Approximate values from a learned model for possibly hypothetical materials (not calculations):

Compound  Symmetry  Case  Theory  Tunnelling percent of conductivity
CuFeO(PO4)  Pnma  at 300 K  ML-r2SCAN+U  9.7
Y₂VO₄(PO₄)  I4̄m2, tetragonal  temperature: 300 K  ML-r2SCAN  3.9
benitoite-type BaTiGe₃O₉  -  temperature: 300 K  ML-r2SCAN  23.7
Ga₆Se₇S₂  P1, triclinic  temperature: 300 K  ML-r2SCAN+rVV10  1.6
Li₃Co₂CrO₆  P3̄m1, trigonal  temperature: 300 K  ML-r2SCAN  2.1
Gd₂VC₂S₂O₇  P2₁/c, monoclinic  temperature: 300 K  ML-r2SCAN  16.0
AgMgAlTe₃  Cm, monoclinic  temperature: 300 K  ML-r2SCAN+rVV10  3.1
Zn₃Ga₂CoNi₂O₁₃  P2₁, monoclinic  temperature: 300 K  ML-r2SCAN+U+rVV10  6.7